Estimated by a model fitted to DFT

We ran estimated HSE06 on a nearest-neighbor Cd_Ga–Nᵢ pair in GaN and found that its binding energy (positive if bound) for Cd_Ga⁰ + Nᵢ⁺ → (Cd_Ga–Nᵢ)⁺ is 1.33 eV.
When a nearest-neighbor B_Si–Ba_Si pair in sinoite (Si₂N₂O) is calculated with surrogate HSE06 (remark: shallow levels aren't counted), the transition level ε(+/0) measured from the VBM is 0.71 eV.
We ran ML-predicted HSE06 on a nearest-neighbor Beᵢ–Coᵢ pair in CdTe and found that its binding energy (positive if bound) for neutral defects is 0.36 eV.
When a nearest-neighbor Cl_O–P_O pair in monoclinic Ga₂O₃ is calculated with ML-estimated HSE06, the binding energy (positive if bound) for Cl_O⁺ + P_O⁺ → (Cl_O–P_O)²⁺ is -0.13 eV.
When a nearest-neighbor B_Si–K_Si pair in alpha-quartz SiO₂ (P3₂21, #154) is calculated with estimated HSE06 (remark: shallow levels aren't counted), the transition level ε(2+/+) measured from the VBM is 0.21 eV.
We ran ML-HSE06 on Ag on Sr's site next to Si on Sr's site in tetragonal SrTiO3 (I4/mcm) and found that its binding energy (positive if bound) for Ag_Sr⁰ + Si_Sr²⁺ → (Ag_Sr–Si_Sr)²⁺ is 0.26 eV.
When a nearest-neighbor B_Si–Be_Si pair in 3C-SiC is calculated with ML-predicted HSE06, the binding energy (positive if bound) for neutral defects is 0.63 eV.
When a nearest-neighbor Nb_Hf–Feᵢ pair in ferroelectric orthorhombic HfO₂ is calculated with ML-predicted HSE06 (remark: shallow levels aren't counted), the transition level ε(2+/+) measured down from the CBM is 2.81 eV.
We ran ML-HSE06 on a nearest-neighbor Be_Zr–Lu_Hf pair in ordered Hf₀.₅Zr₀.₅O₂ (Pc, #7) (long-range-ordered alloy) and found that its binding energy (positive if bound) for Fermi level at the conduction band minimum is -0.1 eV.
We ran surrogate HSE06 on diffusion of interstitial chromium in rutile GeO₂ (P4₂/mnm, #136) (triply positive) and found that its migration barrier is 1.73 eV.
When a nearest-neighbor N_B–Se_N pair in h-BN is calculated with estimated HSE06, the binding energy (positive if bound) for neutral defects is 3.47 eV.
We ran ML-predicted HSE06 on a nearest-neighbor Te_As–V_B pair in zinc-blende BAs (remark: shallow levels aren't counted) and found that its transition level ε(-/2-) measured from the VBM is 1.17 eV.